Crystal & Space group & Method & Electron polaron mass [m_e] \\
\hline
BaMg2Si2O7 & C2/c & ML-r2SCAN meta-GGA & 0.8 \\
tetragonal Ba$_4$GeNa$_8$Sn$_3$Te$_{16}$ & I$\bar{4}$2m, No. 121 & ML-r2SCAN+rVV10 and r2SCAN & 0.5 \\
monoclinic HfSe$_3$Tl$_2$ & P2$_1$/m, No. 11 & ML-r2SCAN+rVV10 and r2SCAN & 1.1 \\
Na2Li2MnH12N6 & C2221 & ML-r2SCAN meta-GGA & 1.3 \\
orthorhombic Be$_3$O$_4$Zn & Pmmm, No. 47 & ML-r2SCAN meta-GGA & 0.6 \\
monoclinic Cd$_3$HgMg$_8$S$_9$Se$_3$ & P2$_1$, No. 4 & ML-r2SCAN+rVV10 and r2SCAN & 0.30 \\
triclinic NaO$_5$PPo & P$\bar{1}$, No. 2 & ML-r2SCAN meta-GGA & 3.3 \\
monoclinic BaGe$_2$HfO$_7$ & C2, No. 5 & ML-r2SCAN meta-GGA & 0.7 \\
GdNbO4 & P2/c & ML-r2SCAN meta-GGA & 5 \\
tetragonal AuBr$_5$Cs$_2$ & I4mm, No. 107 & ML-r2SCAN+rVV10 and r2SCAN & 1.5 \\
orthorhombic FN$_4$SiY$_3$ & Pnma, No. 62 & ML-r2SCAN meta-GGA & 1.6 \\
POF & P-1 & ML-r2SCAN+rVV10 and r2SCAN & 2.3 \\